Machine-learning estimates (not calculations):

Calculations on ZnO(10-10) contacted by Ni<sub>3</sub>B with ML-r2SCAN with HSE06 band edges (remark: this method failed a lab check) yield a Φ<sub>Bn</sub> of -0.01 eV.